These calculated values have been blurred a little, so none is exact.

Checked the approximate r2SCAN+rVV10 interfacial work of separation for R-3m Ba3P2O8(01-15) on Pnma BaH2(011) and got about 0.88 J/m².
The approximate DFT-HSE06 number for the metastable E$_{CBM}$ - E(2−/−) of a pair made of a N dopant on an O site and interstitial H (N$_\text{O}$–H$_\text{i}$) in A-lanthanum oxide is 1.8 eV.
For the binding energy of the complex (positive = bound) for neutral pair from neutral constituents for C on Ga's site next to a vacancy of Ga in wurtzite GaN (P63mc), the approximate DFT-HSE06 value is about 3.67 eV.
Based on approximate DFT-r2SCAN, the E(0/+) - E$_{VBM}$ for F on O's site next to a vacancy of O in θ-Al2O3 (C2/m) is estimated at about 4.22 eV.
The approximate PBE0 functional places the E(2−/0) - E$_{VBM}$ for a pair made of a Ge dopant on a La site and a Si dopant on a La site (Ge$_\text{La}$–Si$_\text{La}$) in A-type lanthanum oxide at about 5.16 eV.
Next is substitutional In on Si site 2 (1 Ge and 3 Si neighbors) in layer 3 of the a-Ti$_{0.33}$(Si,Ge)0.67/Si$_{0.5}$Ge$_{0.5}$ interface (sample 4), where approximate r2SCAN (VASP, relaxed) puts the electron barrier height shift at about 0.54 eV.
Our approximate DFT-HSE06 estimate of the E$_{CBM}$ - E(3+/4+) for C on O's site next to Ga on In's site in bixbyite In2O3 (Ia-3) is 0.43 eV.
We report the approximate DFT-HSE06 binding energy of the complex (positive = bound) for neutral pair from neutral constituents for Be on Ga's site next to interstitial Ga in beta-Ga2O3 (C2/m) (remark: Be_Ga–Ga_i(+2) has rearranged away from the named sites) as about 4.9 eV.
For the conduction band discontinuity ΔE$_c$ (positive if higher in WTeSe) of WTeSe/BiTeI bilayer, approximate r2SCAN+rVV10 with HSE06 band edges yields 1.31 eV.
Using approximate r2SCAN+rVV10 with HSE06 band edges, we find that the conduction band discontinuity ΔE$_c$ (positive if higher in MoSTe) for MoSTe/ZrS$_2$ bilayer (remark: unreliable, as it has next to no gap) is 1.37 eV.
According to approximate DFT-r2SCAN, the ΔG$_{seg}$ (bulk → GB) for the Mg impurity in Rh at T = 600 K equals about -0.30 eV.
For reference, the approximate r2SCAN (Ansatz, on a learned potential's structure, mesh ang: 24, spin orbit: True) segregation energy per defect for a Σ9(114) grain boundary in W with its roomy atom taken out is -3.6 eV.
Note on vacancy-assisted diffusion of substitutional Sr on Ti sites in rutile titanium dioxide (P4$_2$/mnm, q = -6) (remark: The guest and the vacancy have formal charges of one sign, so they may repel, and be kept together only by the definition): 3D migration barrier with approximate DFT-HSE06 is about 1.59 eV.
Modelling Cd on Ga's site next to Si on Ga's site in wurtzite GaN (P63mc) with approximate DFT-HSE06, one finds that the E$_{CBM}$ - E(0/+) is about 3.15 eV.
For diffusion of interstitial Sb in wurtzite gallium nitride (P6$_3$mc, q = -1) (remark: In r2SCAN a form with the displaced host atom further from the guest, or the host further rearranged, lies up to 0.3 eV below the lowest compact form), approximate DFT-r2SCAN gives the upper-bound migration barrier for 3D percolation as 2.3 eV.
For a pair made of a La dopant on a Hf site and an O vacancy defect (La$_\text{Hf}$–v$_\text{O}$) in monoclinic hafnium oxide, the E(2−/−) - E$_{VBM}$ expected from approximate DFT-r2SCAN is 4.74 eV.
If approximate PBE0 is used for a pair made of a F dopant on an O site and an O vacancy defect (F$_\text{O}$–v$_\text{O}$) in A-type lanthanum oxide, the resulting E(+/2+) - E$_{VBM}$ is 4.2 eV.
